Surrogate-model predictions

## hexagonal Ru(10-10) on a tetragonal MgSiAs$_2$(001) substrate
estimated r2SCAN+rVV10 results
remark: this method failed a lab check: work of separation
interfacial work of separation: 3.18 J/m^2